Estimates from a network trained on simulations:

[ML-r2SCAN with HSE06 band edges] Ga2AsSb(001)–Ni3B interface (remark: this method failed a lab check): n-type SBH = 0.2 eV
[ML-r2SCAN] Ba2Mg15In2 (R-3m, no. 166): predicted energy band gap = 0.0 eV
[ML-r2SCAN+rVV10 with HSE06 band edges] Fd-3m MgAl2O4(110)/I4/mmm Na2HgO2(001) interface: hole barrier from MgAl2O4 into Na2HgO2 = -1.3 eV
[ML-r2SCAN+D3] a-S52Sb28Ge20 (remark: a learned potential made the glass): predicted band gap (tail states excluded) = 1.6 eV
[ML-HSE06 + spin-orbit coupling] interface of GaSb with InAlSb (In content 25%), coherently strained to (001)-oriented Al0.6875Ga0.3125Sb (remark: this method failed a lab check): hole barrier from GaSb into In0.25Al0.75Sb = 0.3 eV
[ML-HSE06] AgInSe2 (P3m1, no. 156): predicted energy band gap = 0.3 eV
[ML-r2SCAN with hybrid band edges] Lu0.7Ga0.3O0.91N0.39/4H-SiC (remark: a learned potential made the glass; this method failed a lab check): conduction band offset (Lu0.7Ga0.3O0.91N0.39 relative to 4H-SiC) = -0.4 eV
[ML-r2SCAN+rVV10] single-layer WSe2/Re(10-10) interface: unrelaxed work of adhesion = 1.3 J/m²
[ML-r2SCAN+rVV10] Y2MnTe4 (Fd-3m, no. 227) (remark: without LO-TO splitting): highest phonon wavenumber at q = 0 (without LO–TO splitting) = 203 cm^-1
[ML-r2SCAN+rVV10] a-Al0.47La0.45B0.08O0.78N0.48 (remark: a learned potential made the glass): formation energy per atom = -2.6 eV per atom
[ML-r2SCAN] MgAuAl3 (P21/m): ħω_p = 5.8 eV
[ML-HSE06] Al2Tl4Sn2Sb4Te2S13 (P21, no. 4): predicted energy band gap = 1.9 eV
[an ML model of a learned potential] amorphous Sb16Ga10Se42S32: mass density ρ_m = 4.2 g/cm3
[ML-r2SCAN] CsNpC4S13 (I41/a, no. 88) (remark: without LO-TO splitting): highest phonon wavenumber at q = 0 (without LO–TO splitting) = 949 cm^-1
[ML-r2SCAN+rVV10] Fm-3m KBr(100) with a P4mm PbTiO3(100) overlayer (remark: this method failed a lab check): work of separation (WoS) = 0.6 J/m²
[ML-r2SCAN+D3] a-Te69Si18Ge13 (remark: a learned potential made the glass): predicted band gap (tail states excluded) = 1.1 eV
[ML-r2SCAN] Mg3TiO5 (P-1, no. 2): high-frequency dielectric constant ε_∞ (r2SCAN) = 3.8
[ML-r2SCAN with HSE06 band edges] InGaAs2(110)–TaPd2 interface (remark: this method failed a lab check): n-type SBH = -0.1 eV
[ML-r2SCAN with hybrid band edges] Sr0.9Mg0.1O/4H-SiC (remark: a learned potential made the glass; this method failed a lab check): conduction band offset (Sr0.9Mg0.1O1 relative to 4H-SiC) = -0.6 eV
[ML-r2SCAN] AlY2O4F (Pbca) (remark: without LO-TO splitting): highest phonon wavenumber at q = 0 (without LO–TO splitting) = 806 cm^-1
[ML-r2SCAN] Ga2AsP(001)–V2Ga5 interface: interfacial energy γ = 1.1 J/m²
[ML-r2SCAN] In3Se2(01-15) slab (R-3m, no. 166): ΔE_CO* (r2SCAN) = -0.2 eV
[ML-r2SCAN] Hf2PaTc2TeOs (F-43m): bulk elastic modulus = 185 GPa
[ML-r2SCAN+D4] KCuPtS3(110) slab (Cmcm, no. 63): electron work function = 4.4 eV
[ML-r2SCAN] HfGaP4S14 (I41/a, no. 88): effective mass of holes = 6 mₑ
[ML-r2SCAN with HSE06 band edges] TaB2 on Ge(110) (remark: this method failed a lab check): n-type SBH = 0.5 eV
[ML-HSE06] La6Y5Bi9O30 (Im-3m, no. 229): ion-clamped dielectric constant = 4.5
[ML-r2SCAN+rVV10 with HSE06 band edges] F-43m ErNiSb(110)/Pnma Ca2Si(011) interface (remark: 4f levels left out): hole barrier from ErNiSb into Ca2Si = 0.0 eV
[ML-r2SCAN with HSE06 band edges] SrGeTeO6 (P312, no. 149), F dopant on an O site (remark: further charges may be stable): charge-state transition level (−1/0) referenced to the VBM = 3.9 eV
[ML-HSE06] a-Se38Ge26As20Te9S7 (remark: a learned potential made the glass): predicted band gap (tail states excluded) = 1.9 eV
[ML-r2SCAN] Si2BP (P2221, no. 17), neutral missing B atom, B-rich: defect formation energy = 3.1 eV
[ML-r2SCAN] LiNbMoO6 (P-421m), (100) surface, from the bulk band edges: ionization potential (IP) = 7.8 eV